rhombohedral LiScIn<sub>4</sub>S<sub>8</sub> in R3m by ML-HSE06 hybrid DFT -> estimated bandgap energy 1.8 eV